Properties predicted by machine learning (not first-principles results)

## Tl-In-Fe compound TlInFe₁₆ (Amm2, No. 38), (213) surface
ML-DFT (r2SCAN) results
work function: 4.16 eV

## InₓGa₁₋ₓAs (x = 0.5625)/AlSb heterojunction, coherently strained to (001)-oriented InP
ML-HSE06 + SOC results
remark: this method failed a lab check
hole barrier from the first layer into the second: -0.43 eV

## ordered Ba₀.₅Ca₀.₅O (Pnma, No. 62), Pr_{Ca} defect
ML-DD-RSH-CAM results
remark: further charges may be stable; 4f levels left out
transition level above valence band (+1/0): 5.46 eV

## rubidium strontium bismuth fluoride RbSrBiF₆ (P312, No. 149)
ML-r2SCAN+rVV10 results
electron effective mass: 1.58 electron masses

## glassy (SnO₂)₀.₄₅₃(Ga₂O₃)₀.₁₈₇(Al₂O₃)₀.₁₄₇(SiO₂)₀.₂₁₃
ML-r2SCAN+rVV10 results
remark: a learned potential made the glass
Young's modulus: 119 GPa

## zirconium calcium nitride ZrCaN₂ (P4/mmm, No. 123), (Ca_Zr + Zr_Ca) defect complex, charge: 0
ML-DFT (r2SCAN) results
energy to exchange two nearby atoms: 0.66 eV

## rubidium sodium aluminum fluoride Rb₂NaAlF₆ (Fm-3m, No. 225)
ML-r2SCAN+U results
remark: without LO-TO splitting
highest zone-center phonon: 582 cm⁻¹

## Rh-Ru compound RhRu (Pm-3m, No. 221), V_{Ru}⁰ defect, Ru-rich
ML-DFT (r2SCAN) results
formation energy: 1.68 eV

## Fe-doped Al at 900 K
ML-DFT (r2SCAN) results
free energy of segregation to grain boundaries: -0.34 eV

## 1L PtS₂/As(0001)
ML-r2SCAN+rVV10 with HSE06 band edges results
remark: this method failed a lab check
electron barrier: 0.43 eV

## glassy (Al₂O₃)₀.₆₄(Y₂O₃)₀.₂₅(La₂O₃)₀.₁₁
ML-r2SCAN with HSE06's shift results
remark: a learned potential made the glass; this method failed a lab check
estimated Tauc gap: 5.97 eV

## strontium beryllium phosphide Sr₂BeP₂ (Pnma, No. 62), (011) surface
ML-r2SCAN+rVV10 results
ionization energy: 2.96 eV